Approximate values: calculated results with some random noise added.

At the approximate r2SCAN (VASP, unrelaxed, k points: 3) level, the segregation energy from the bulk for P for Si in plane 3 (site 1, with 1 Ge and 3 Si as neighbours) at a contact of amorphous Ti0.50(Si,Ge)0.50 on Si0.5Ge0.5, wide sample 10 is -0.73 eV.
Entry for migration of the In<sub>Cu</sub>–Vac<sub>Cu</sub> pair in Cu: approximate DFT-r2SCAN vacancy formation energy = about 1.0 eV.
When Ge on (110) Si with S substitution for either Ge or Si at the interface (1.59×10¹⁴ per cm²) is treated with approximate DFT-r2SCAN, the segregation energy (from the interior of Ge) is 0.0 eV.
With the approximate r2SCAN (Ansatz, on a learned potential's structure, grain ang: 15, mesh ang: 40, relaxed ang: 10) functional, the segregation energy per defect for a Σ3(112) grain boundary in W with H in hole 1 and Si for its roomy atom, in a 3-fold cell works out to about -0.37 eV.
Based on approximate r2SCAN+rVV10 with HSE06 band edges, the valence offset (film less substrate) for Pm-3m PbTiO3(100) on R-3m SmSI(0001) (remark: 4f levels left out) is estimated at 1.1 eV.
The table lists the approximate PBE0 metastable transition level above valence band (-1/-2) for the point defect Sr<sub>Hf</sub> in ordered Hf<sub>0.5</sub>Zr<sub>0.5</sub>O<sub>2</sub> (Pc, monoclinic, an ordered alloy) as about 1.0 eV.
For Fe<sub>i</sub> diffusion in ZnTe (q = +1, unpaired electrons: 3) (remark: The search reached its limit of time before it had tried every likely hop, so a lower path is likelier than usual), the migration barrier (in all three dimensions) at the approximate DFT-r2SCAN level of theory is 0.62 eV.
The approximate DFT-r2SCAN number for the migration barrier (in all three dimensions) of Mn migration by the interstitial mechanism in SrTiO3 (I4/mcm, tetragonal, charge +2, unpaired electrons: 3) (remark: If the spin changes on the way, to 5 unpaired electrons, the barrier in r2SCAN in the smaller cell could be as low as 1.53 eV) is 1.62 eV.
